Approximate values from a learned model (not simulated directly):

Formula & Method & Remark & ΔE$_{form}$ [eV/atom] \\
\hline
glassy Ge$_{38}$As$_{26}$Se$_{14}$S$_{22}$ & ML-r2SCAN+D3 & a learned potential made the glass & -0.06 \\
amorphous Y57Si43 oxynitride with 14% N & ML-r2SCAN & a learned potential made the glass & -3.16 \\
glassy 47.3SiO$_{2}$·21.2Al$_{2}$O$_{3}$·31.5MgO & ML-r2SCAN & a learned potential made the glass & -2.99 \\
glassy 69.3SiO$_{2}$·26.8Al$_{2}$O$_{3}$·3.9Ta$_{2}$O$_{5}$ & ML-r2SCAN & a learned potential made the glass & -2.97 \\
amorphous Si19As20S61 & ML-r2SCAN+D3 & a learned potential made the glass & -0.39 \\
amorphous Mg52Al38Si10 oxide & ML-r2SCAN & a learned potential made the glass & -2.97 \\
glassy Sb$_{4}$Te$_{76}$S$_{20}$ & ML-r2SCAN+D3 & a learned potential made the glass & 0.08 \\
glassy Si$_{0.63}$La$_{0.34}$Sr$_{0.03}$O$_{1.015}$N$_{0.523}$ & ML-r2SCAN & a learned potential made the glass & -2.56 \\
glassy Ge$_{15}$Se$_{78}$S$_{7}$ & ML-r2SCAN+D3 & a learned potential made the glass & -0.04 \\
glassy 65.9SiO$_{2}$·17.6Al$_{2}$O$_{3}$·11.8TiO$_{2}$·4.7MgO & ML-r2SCAN & a learned potential made the glass & -2.99 \\
amorphous Mg45Si35Y11Ti9 oxynitride with 31% N & ML-r2SCAN & a learned potential made the glass & -2.44 \\
amorphous Ge36As16Te40S8 & ML-r2SCAN+D3 & a learned potential made the glass & 0.04 \\